Machine-learning estimates, not calculations

## hexagonal C(0001)/DyH2(111)
estimated r2SCAN+rVV10 results
work of separation: 0.75 J/m²

## PrH2(110)/Hf5Ge3(10-10)
estimated r2SCAN+rVV10 results
work of separation: 2.29 J/m²

## TlInS2(0001)/Ga2Te5(100)
estimated r2SCAN+rVV10 results
work of separation: 0.22 J/m²

## I4/mmm Y2BiO2(103) on P4/nmm TaMoN(001)
estimated r2SCAN+rVV10 results
work of separation: 1.37 J/m²

## WN(10-10)/BaAg2(011)
estimated r2SCAN+rVV10 results
work of separation: 1.38 J/m²

## Nb3Sn(111)/BaMg2Sb2(0001)
estimated r2SCAN+rVV10 results
remark: this method failed a lab check: work of separation
work of separation: 1.79 J/m²

## tetragonal YSi2(101)/Ag2ZnSnS4(001)
estimated r2SCAN+rVV10 results
remark: this method failed a lab check: work of separation
work of separation: 1.37 J/m²

## PaAs2(001)/ScPd3(111)
estimated r2SCAN+rVV10 results
work of separation: 2.45 J/m²

## Ta3Al2C(110)/Pt(110)
estimated r2SCAN+rVV10 results
work of separation: 6.16 J/m²

## V3B4(001)/Cu3NbS4(110)
estimated r2SCAN+rVV10 results
remark: this method failed a lab check: work of separation
work of separation: 1.81 J/m²

## ThNi2(10-11)/NaCl(110)
estimated r2SCAN+rVV10 results
remark: this method failed a lab check: work of separation
work of separation: 0.66 J/m²

## Al(100)/Nb5Se4(110)
estimated r2SCAN+rVV10 results
work of separation: 1.32 J/m²